{"formula": "SrCN2 (112)", "sg": "#140", "xc": "ML-r2SCAN", "ionisation energy [eV]": 4.15}
{"formula": "WBeN2 (10-10)", "sg": "#186", "xc": "ML-r²SCAN+rVV10", "ionisation energy [eV]": 4.01}
{"formula": "spinel Co3O4 (111)", "xc": "ML-r2SCAN", "ionisation energy [eV]": 4.31}
{"formula": "Pr2SbO5F", "sg": "P21/c", "case": "(100) surface", "xc": "ML-r²SCAN+D4", "remark": "4f levels left out", "ionisation energy [eV]": 5.91}